Surrogate-model predictions

monoclinic ZrO2 (space group P21/c), As on Zr's site next to Mg on Zr's site
functional: estimated HSE06
remark: shallow levels aren't counted
ε(+/−) − Ev: 1.32 eV

diamond cubic elemental silicon (space group Fd3̄m), defect pair of the Cl interstitial and substitutional Ge
functional: surrogate HSE06
remark: shallow levels aren't counted
ε(+/0) − Ev: 1.07 eV

monoclinic hafnium(IV) oxide (space group P2₁/c), defect pair of the Cr interstitial and a Zr-for-Hf substitution
functional: ML-HSE06
remark: shallow levels aren't counted
ε(0/−) − Ev: 4.83 eV

zinc-blende gallium monoarsenide, defect pair of the Cr interstitial and a Sn-for-Ga substitution
functional: ML-HSE06
remark: shallow levels aren't counted
ε(2+/+) − Ev: 0.61 eV

wurtzite AlN (space group P63mc), As on N's site next to Si on Al's site
functional: surrogate HSE06
remark: shallow levels aren't counted
ε(3+/2+) − Ev: 0.07 eV

4H-carborundum (space group P6₃mc), defect pair of the Ni interstitial and a Pt-for-Si substitution
functional: estimated HSE06
remark: shallow levels aren't counted
ε(−/2−) − Ev: 2.58 eV

wurtzite gallium mononitride (space group P6₃mc), defect pair of the vanadium interstitial and a S-for-N substitution
functional: ML-HSE06
remark: shallow levels aren't counted
ε(2+/+) − Ev: 2.29 eV

corundum (aluminum(III) oxide), defect pair of an In-for-Al substitution and a Ba-for-Al substitution
functional: ML-estimated HSE06
remark: shallow levels aren't counted
ε(−/3−) − Ev: 7.91 eV

cubic diamond (carbon), defect pair of the H interstitial and substitutional P
functional: ML-HSE06
remark: shallow levels aren't counted
ε(+/0) − Ev: 2.22 eV

hexagonal lanthanum sesquioxide (space group P3̄m1), defect pair of a W-for-La substitution and an Al-for-La substitution
functional: ML-HSE06
remark: shallow levels aren't counted
ε(+/0) − Ev: 4.3 eV

β-gallium sesquioxide, defect pair of the vanadium interstitial and a Cl-for-O substitution
functional: surrogate HSE06
remark: shallow levels aren't counted
ε(4+/3+) − Ev: 1.65 eV

bixbyite diindium trioxide (space group Ia3̄), defect pair of an O interstitial and a C-for-In substitution
functional: ML-estimated HSE06
remark: shallow levels aren't counted
ε(2+/+) − Ev: 0.81 eV